Surrogate-model predictions for possibly hypothetical materials (not simulated directly):

[ML-r2SCAN+rVV10] melt-quenched amorphous B0.7N0.3:H (30 at.% H, mass density 2.140 g cm⁻³) (remark: a learned potential made the glass): E-modulus = 221 GPa
[ML-r2SCAN meta-GGA] CaAl2C4 (space group Pna2_1): ε(0) = 18
[ML-r2SCAN meta-GGA] AlIn7Bi2Au3 (space group Pmmn), neutral In vacancy (V_{In}), In-rich growth conditions: formation energy E_f = 0.5 eV
[ML-r2SCAN+rVV10] NaTi3Sb5 (space group P6/mmm): bulk modulus = 41 GPa
[ML-r2SCAN meta-GGA] Sr8Ta9N18 (space group C2/m): bulk modulus = 165 GPa
[ML-r2SCAN meta-GGA] Ta3NbI4O6F2 (space group P-6m2): ΔHf = -2.3 eV per atom
[ML-r2SCAN+D4] MgI2 (magnesium iodide) (space group R-3m), (10-14) face: specific surface energy = 0.2 J m-2
[ML-r2SCAN meta-GGA] ordered TiSn0.5Si0.5 (space group Im-3m): elastic shear modulus = 37 GPa
[ML-r2SCAN meta-GGA] Zr2SbGa3 (space group Cmcm): ΔHf = -0.6 eV per atom
[an ML model of the bands' velocities (r2SCAN, with PBEsol's spin-orbit correction)] Pb7Bi (space group Fm-3m): ħω_p (r²SCAN) = 6.0 eV
[ML-r2SCAN meta-GGA] RbBaSbO4 (space group P2_12_12_1), (001) face, from the bulk band edges: ionization potential = 4.9 eV
[ML-HSE06 hybrid DFT] Mg2TaN3 (space group Fddd), (133) surface, from the bulk band edges: ionization potential = 5.0 eV